Neural-network predictions for materials that may not exist (not calculations).

PbSb$_2$S$_4$ (R$\bar{3}$m, rhombohedral), (0001) surface by ML-r²SCAN+D4 → specific surface energy 0.11 J m⁻²
ordered K$_{0.5}$Li$_{0.5}$NbO$_2$ (P$\bar{3}$m1, trigonal) by ML-r2SCAN → B$_0$ 160 GPa
RbCdSb (P4/nmm, tetragonal), Cd on the Rb site by ML-HSE06 (remark: further charges may be stable) → transition level ε(+1/0) measured from the VBM 0.33 eV
Ca2AlTaO6 (P21/c) by ML-G0W0 with spin-orbit coupling → estimated electronic band gap 6.63 eV
copper(II) tetrachlorogallate (CuGa$_2$Cl$_8$) (C2/m, monoclinic) by ML-r²SCAN+rVV10 → B$_0$ 13.6 GPa
β-Al$_{1.5}$In$_{0.5}$O$_3$/β-Al$_{1.25}$Ga$_{0.75}$O$_3$ heterojunction, coherently strained to (010)-oriented β-Ga$_2$O$_3$ by an ML model of a dielectric-dependent hybrid+SOC (remark: this method failed a lab check) → valence band discontinuity ΔE$_v$ (positive if higher in β-Al$_{1.5}$In$_{0.5}$O$_3$) -0.19 eV
Mo$_2$AlC (P6$_3$/mmc, hexagonal) by ML-r2SCAN → average linear thermal expansion coefficient at 300 K 7.0 ×10⁻⁶ K⁻¹
In$_{0.5625}$Ga$_{0.4375}$As$_{0.0625}$P$_{0.9375}$/In$_{0.5}$Al$_{0.5}$As heterojunction, coherently strained to (110)-oriented GaAs by ML-HSE06+SOC (remark: this method failed a lab check) → conduction band discontinuity ΔE$_c$ (positive if higher in In$_{0.5}$Al$_{0.5}$As) -0.06 eV
Sb(0001) on TiO2(101) (anatase structure) by ML-r²SCAN+rVV10 with HSE06 band edges → electron injection barrier 0.30 eV
La$_3$TiZnSb$_2$O$_{12}$ (P2$_1$/m, monoclinic) by ML-r2SCAN → optical dielectric constant calculated with r2SCAN 4.73
melt-quenched amorphous Al$_{0.71}$Y$_{0.29}$O$_{1.11}$N$_{0.26}$ by ML-r²SCAN with HSE06's shift (remark: a learned potential made the glass; this method failed a lab check) → estimated Tauc bandgap E$_g$ 4.65 eV
ordered Ce$_5$SeI$_{6.75}$Br$_{2.25}$ (P$\bar{3}$m1, trigonal) by ML-r²SCAN+rVV10 → formation energy -1.83 eV per atom
1L Sb$_2$Te$_3$/Td-WTe$_2$ interface by ML-r²SCAN+rVV10 → work of separation without relaxation 0.26 J m⁻²
NaAlZrO$_4$ (P2$_1$3, cubic) by ML-r2SCAN → formation energy -3.13 eV per atom
melt-quenched amorphous 50.4La$_2$O$_3$-49.6SiO$_2$ (mol%) by ML-r²SCAN+rVV10 (remark: a learned potential made the glass) → Young's modulus E 78 GPa
Ca$_2$Fe$_7$O$_{11}$ (C2/m, monoclinic), (31$\bar{2}$) surface by ML-r2SCAN → specific surface energy 0.99 J m⁻²
B$_2$Al deposited on Si(100), with Ir segregated at the interface by ML-r²SCAN with HSE06 band edges (remark: this method failed a lab check) → electron injection barrier 0.48 eV
melt-quenched amorphous 96HfO$_2$-4PbO (mol%) by ML-r²SCAN with HSE06's shift (remark: a learned potential made the glass; this method failed a lab check) → estimated Tauc bandgap E$_g$ 5.03 eV
Fm-3m PbTe(111) on Cmc21 Bi2SiO5(110) by ML-r²SCAN+rVV10 with HSE06 band edges → valence band discontinuity ΔE$_v$ (positive if higher in PbTe) 2.42 eV
GaSb(110) with a Ti$_2$AlC(0001) overlayer by ML-r²SCAN+rVV10 with HSE06 band edges (remark: this method failed a lab check) → electron injection barrier 0.34 eV
melt-quenched amorphous Al$_{0.53}$Hf$_{0.47}$O$_{1.262}$N$_{0.315}$ by ML-r²SCAN+rVV10 (remark: a learned potential made the glass) → Young's modulus E 163 GPa
InTaO$_4$(010) grown on YFeO$_3$(100) by ML-r²SCAN+rVV10 (remark: this method failed a lab check) → work of separation per unit area 1.73 J m⁻²
SrIn$_2$O$_4$(100) with a Sr(10$\bar{1}$1) overlayer by ML-r²SCAN+rVV10 with HSE06 band edges (remark: this method failed a lab check) → electron injection barrier -0.37 eV
TiW3S6 (Pmma), (001) surface by ML-r²SCAN+rVV10 → work function Φ 4.09 eV
Cs$_2$MgS$_3$ (Pbcm, orthorhombic) by ML-r²SCAN+rVV10 and HSE06 → ε(0) 7.0
Sr2ScO3Cl (P-43m) by ML-r²SCAN and HSE06 → ε(0) 17.6
BiRuO$_4$ (Cmcm, orthorhombic) by ML-r²SCAN and PBEsol+U → ε(0) 75
Zn$_2$WCaN$_4$ (Pmmn, orthorhombic), (001) surface by ML-r2SCAN → specific surface energy 0.99 J m⁻²
AgMg(110)/rutile-type TiO$_2$(110) interface by ML-r²SCAN+rVV10 (remark: this method failed a lab check) → interface separation energy 1.73 J m⁻²
TaAl (Cmcm, orthorhombic), Al diffusing interstitially, path: the easiest by ML-r²SCAN on a learned potential's paths → activation energy for migration 0.55 eV
Sr$_2$SiSe$_4$ (Ama2, orthorhombic), selenium–strontium anti-site defect pair, charge: 0 by ML-r²SCAN+rVV10 → antisite pair formation energy (nearby sites) 4.52 eV
HfGa$_8$Cu$_4$P$_4$ (Immm, orthorhombic) by ML-r2SCAN → intraband plasma frequency 3.78 eV